In place of calculations or measurements, all entries below give a machine-learned model's estimate of what the named method would yield. Some random noise has been added.

In the ML-predicted r2SCAN description of a substitutional In atom at the plane of contact between Ta3Sn and Si(110) (remark: an idealized interface), the segregation energy is about -1.8 eV.
Within ML-predicted r2SCAN, the best-site segregation energy for As at a site normally held by Si at an interface site in the Hf5Si3/SiGe(110) stack (remark: an idealized interface) comes to about -1.2 eV.
As for a substitutional Sb atom at the WGe2/Si(110) interface (remark: an idealized interface), the segregation energy (negative when the best interface site is more stable than a site inside the semiconductor) with ML-predicted r2SCAN comes out at -1.1 eV.
When the Zn-on-Ge substitution at the junction of La5Si3 (relaxed from COD 1531377) and Ge(001) (remark: an idealized interface) is treated with ML-predicted r2SCAN, the dopant segregation energy (positive if the dopant prefers the semiconductor interior to every interface site) is -1.34 eV.
ML-predicted r2SCAN predicts the dopant segregation energy for Ga on Si(001) with a single B atom replacing Si at the interface (remark: an idealized interface) to be -0.5 eV.
The ML-predicted r2SCAN data give the best-site segregation energy for Bi substituting for Si sitting between the VNi2Ga (relaxed from COD 1522462) film and the SiGe(110) surface (remark: an idealized interface) as about -0.5 eV.
The interfacial segregation energy (energy at the preferred interface site, taking the semiconductor interior as zero) obtained with ML-predicted r2SCAN for the As_Ge substitutional defect at the junction of Be and Ge(110) (remark: an idealized interface) is -0.9 eV.
The ML-predicted r2SCAN value of the segregation energy (final minus initial energy as the dopant leaves the semiconductor interior for the best interface site) for an interface between amorphous Sc0.9Hf0.1O1.55 and Si(001) containing the Sb-on-Si substitution (remark: an idealized interface; a learned potential made the glass) is -0.11 eV.
In ML-predicted r2SCAN, the best-site segregation energy (interface minus semiconductor interior) associated with the B_i defect at the SiGe(110) face beneath a layer of VGe2 (remark: an idealized interface) is -3.3 eV.
Method: ML-predicted r2SCAN; property: segregation energy per atom (most stable interface position minus a position inside the semiconductor); structure: Zn on the Si sublattice at an interface site in the Cr/SiGe(001) stack (remark: an idealized interface); value: -1.3 eV.
The ML-predicted r2SCAN data give the segregation energy for an interstitial Pt atom at the boundary between Ge(001) and a film of amorphous Lu0.8Nb0.2O1.7 (remark: an idealized interface; a learned potential made the glass) as -0.66 eV.
Going by ML-predicted r2SCAN, the bulk-to-interface transfer energy (dopant energy at the best interface site minus that in the semiconductor) for the Ga-on-Si substitution at the interface that Si(111) forms with BaGe (remark: an idealized interface) should be about -0.8 eV.
Modelling C on the Si sublattice at the interface of TaS2 on Si(001) (remark: an idealized interface) with ML-predicted r2SCAN, one finds that the bulk-to-interface transfer energy (dopant energy at the best interface site minus that in the semiconductor) is -0.15 eV.
Within the ML-predicted r2SCAN approximation, the solute segregation energy (energy with the dopant at its preferred interface site less that with it in the semiconductor) for the TiIr/Si(001) interface with substitutional Te on the Si site (remark: an idealized interface) takes the value about -1.4 eV.
Note that the ML-predicted r2SCAN segregation energy (dopant energy at the best interface site minus that inside the semiconductor) for substitutional Mg on the Si site where ZrPt3 (relaxed from COD 1522858) meets SiGe(001) (remark: an idealized interface) is -1.2 eV.
[ML-predicted r2SCAN] The best-site segregation energy (interface minus semiconductor interior) for the As-on-Si substitution where Be5Au meets Si(110) (remark: an idealized interface) is -0.7 eV.
ML-predicted r2SCAN | Fe at an interstitial site at the interface that Si(111) forms with ScPt (relaxed from COD 1523662) (remark: an idealized interface) | segregation energy per dopant atom | -1.66 eV
As for amorphous Al0.6Si0.4O1.7 on Si(001) with the Sc_i defect at the interface (remark: an idealized interface; a learned potential made the glass), the segregation energy (minimum dopant energy over interface sites minus its energy within the semiconductor) with ML-predicted r2SCAN comes out at -1.92 eV.
